Values estimated by a neural network for possibly hypothetical materials (not first-principles results)

amorphous Ta66Al23Y11 oxide
functional: ML-r2SCAN with HSE06's shift
remark: a learned potential made the glass; this method failed a lab check
estimated Tauc gap: 4.82 eV